Throughout this document, values are a machine-learned model's estimates of what the named functional would produce, not calculations or measurements. Some random noise has been added.

For the Sc(0001)-on-spinel-structured MgAl<sub>2</sub>O<sub>4</sub>(001) interface carrying 3.1e14 atoms/cm² of Cl (remark: this method failed a lab check: a work of adhesion's change between two substrates), we find the ML-predicted r2SCAN+rVV10 interfacial work of separation to be 0.6 J/m^2.
With ML-predicted r²SCAN, the relaxed work of separation (cost per unit area of detaching the film, with the impurity on the more favourable face) for Rh(111) bonded to rutile-structured OsO<sub>2</sub>(101) with 8.2e14 Cl atoms per square centimetre in between (remark: not checked against measurements) is 0.74 J/m^2.
Note that the ML-predicted r²SCAN relaxed film-substrate work of separation for the Cu(111)/Ta-ended TaN(0001) (tungsten carbide type) interface with 7.7e14 H atoms per square centimetre (remark: not checked against measurements) is about 2.8 J/m^2.
For the separation energy per unit area (after relaxation, impurity kept on the side that minimizes the energy) of the Al(111)/B-ended aluminium diboride-structured HfB<sub>2</sub>(0001) interface after the addition of an amount of S equivalent to 0.78 ML (remark: this method has passed no lab check, and failed one on pairs that react), ML-predicted r2SCAN+rVV10 yields 1.46 J/m^2.
Q: What is the ML-predicted r²SCAN separation energy per unit area (after relaxation, impurity kept on the side that minimizes the energy) for Pt(001) deposited over an amount of Cl equivalent to 0.87 ML on TiSi<sub>2</sub>(001) (C54 type) (remark: not checked against measurements)? A: 0.39 J/m^2.
The ML-predicted r²SCAN data give the relaxed work of separation (cost per unit area of detaching the film, with the impurity on the more favourable face) for a layer of Ni(111) on a substrate of Si<sub>3</sub>N<sub>4</sub>(0001) (β-silicon nitride type) with F at 4.0 atoms per nm² sandwiched between them (remark: not checked against measurements) as 0.7 J/m^2.
